Approximate values from a learned model for possibly hypothetical materials.

We ran ML-r2SCAN+rVV10 on BiCa$_{2}$Sr$_{2}$PO in #107 and found that its elastic constant (C13) is 26 GPa.
When SrGa2Al2 in I4/mmm is calculated with ML-DFT (r2SCAN), the elastic constant (C13) is 35 GPa.
When OAu$_{3}$Si in #107 is calculated with ML-DFT (r2SCAN), the elastic constant (C13) is 100 GPa.
When Hf4GeN2Se in P-6m2 is calculated with ML-DFT (r2SCAN), the elastic constant (C13) is 134 GPa.
We ran ML-r2SCAN+U on tetragonal CrNbMoO6 in P42nm, no. 102 and found that its elastic constant (C13) is 167 GPa.
We ran ML-DFT (r2SCAN) on Tb$_{2}$B$_{4}$C in #71 and found that its elastic constant (C13) is 68 GPa.
When Bi$_{2}$SnSr$_{2}$ in #72 is calculated with ML-r2SCAN+rVV10, the elastic constant (C13) is 23 GPa.
We ran ML-r2SCAN+rVV10 on Hg$_{6}$As$_{3}$Au$_{2}$Se$_{18}$F$_{2}$ in #12 and found that its elastic constant (C13) is 18 GPa.
When WRh$_{18}$VAl$_{2}$Ta$_{2}$ in #123 is calculated with ML-DFT (r2SCAN), the elastic constant (C13) is 207 GPa.
When Sc3Fe7Ta2 in R-3m is calculated with ML-DFT (r2SCAN), the elastic constant (C13) is 75 GPa.
When ZnTlCsF$_{6}$ in #74 is calculated with ML-DFT (r2SCAN), the elastic constant (C13) is 37 GPa.
When Ir$_{5}$Pd$_{4}$Ru in #123 is calculated with ML-DFT (r2SCAN), the elastic constant (C13) is 205 GPa.